{"compound": "N10H18Ga2Sn", "space_group": "C2/c", "method": "ML-r²SCAN+rVV10", "formation energy per atom [eV/atom]": -0.34}